Neural-network predictions for known or invented materials.

## Ba$_2$CrO$_4$Cl (space group Pbcm, #57)
ML-r2SCAN+U results
energy separation to the next valence band of the same spin: 0.000 eV

## rubidium gadolinium bismuth oxide Rb$_3$GdBi$_2$O$_6$ (space group P-1, #2)
ML-r2SCAN results
energy separation to the next valence band of the same spin: 0.037 eV

## Ca3CuScO6 (space group C2/c)
ML-r2SCAN results
energy separation to the next valence band of the same spin: 0.004 eV

## sodium copper manganese fluoride Na$_2$CuMnF$_8$ (space group C2/c, #15)
ML-r2SCAN results
energy separation to the next valence band of the same spin: 0.014 eV